Estimated by a model fitted to DFT

## CdTe, migration of the Ge interstitial, q=-2
ML-estimated HSE06 results
migration barrier: 0.84 eV

## SnO2 [#136], migration of the C interstitial, rutile, q=+2
estimated HSE06 results
migration barrier: 1.39 eV

## ZnTe, migration of the Pt interstitial, q=0
ML-estimated r2SCAN results
migration barrier: 0.64 eV

## SiC [#216], vacancy-mediated As diffusion on the Si sublattice, 3C, q=-1
estimated r2SCAN results
migration barrier: 3.92 eV

## HfO2 [#29], migration of the Mn interstitial, polar orthorhombic, q=+2
ML-estimated r2SCAN results
migration barrier: 2.72 eV

## SiGe [F-43m], Se migration by the interstitial mechanism, ordered zinc-blende, charge 0
ML-predicted r2SCAN results
migration barrier: 1.47 eV

## GaSb, vacancy-mediated Zr diffusion on the Ga sublattice, q=0
surrogate HSE06 results
migration barrier: 1.96 eV

## GaP, migration of the Hf interstitial, q=+2
surrogate HSE06 results
migration barrier: 1.75 eV

## Y3Al5O12 [Ia-3d], Hf migration by the interstitial mechanism, garnet, charge +4
ML-estimated r2SCAN results
migration barrier: 1.62 eV

## Nb [Im-3m], Na migration by the vacancy mechanism, bcc, on Nb's site, paired with a vacancy of Nb
ML-estimated r2SCAN results
migration barrier: 1.13 eV

## GaAs, vacancy-mediated Re diffusion on the Ga sublattice, q=+1
surrogate HSE06 results
migration barrier: 2.5 eV

## ZnSe [F-43m], Mn migration by the vacancy mechanism, zinc-blende, on Zn's site, paired with a vacancy of Zn, charge -3
ML-r2SCAN results
migration barrier: 1.39 eV

## SnO [#129], migration of the As interstitial, tetragonal, q=-1
ML-estimated HSE06 results
migration barrier: 0.98 eV

## InGaAs2 [#115], migration of the Mo interstitial, ordered zinc-blende, q=+1
ML-estimated r2SCAN results
migration barrier: 0.66 eV

## YF3 [#62], migration of the W interstitial, orthorhombic, q=+3
ML-HSE06 results
migration barrier: 2.12 eV

## Al2O3 [#12], migration of the C interstitial, θ-phase, q=+2
ML-HSE06 results
migration barrier: 1.45 eV